README: all listed values are machine-learned estimates of what the stated method would give and should not be cited as calculations or measurements. Some random noise has been added.

Question: For a single Sc interstitial at the plane of contact between NiAs$_2$ and Ge(100) (remark: an idealized interface), what is the segregation energy per dopant atom in ML-predicted r²SCAN? Answer: -3.2 eV.
In this work, the interfacial work of separation (both surfaces relaxed, impurity retained by the one that binds it more strongly) for Cu(111) on Ta-terminated ε-Fe2N-type Ta$_2$N(0001) with N at 8.3 atoms per nm² between them (remark: not checked against measurements) at the ML-predicted r²SCAN level is 1.8 J m-2.
Going by ML-predicted r²SCAN, the segregation energy (negative when the best interface site is more stable than a site inside the semiconductor) for the W_i defect at the boundary between Si(111) and a film of Mg (remark: an idealized interface) should be about -1.21 eV.
Within the ML-predicted HSE06 approximation, the complex binding energy for neutral defects (positive = bound) for the Hf–Ti complex (Hf_Zn–Ti_i) in zincblende zinc(II) sulfide takes the value 1.26 eV.
